a monoclinic LiCo3S5(100) slab in P21/m was studied in ML-RPBE, where its adsorption energy of H by RPBE equals -0.15 eV.